Surrogate-model predictions

Within estimated r²SCAN+rVV10, Cu3Ge(001) [Pmmn] on HfN(100) [Fm-3m] is found to have a work of separation of 2.17 J m-2.

Pmc21 AlGaN2(010) [wurtzite (10-10)] on Fm-3m K2SnCl6(100) was studied in estimated r²SCAN+rVV10, where its work of separation equals 0.41 J m-2.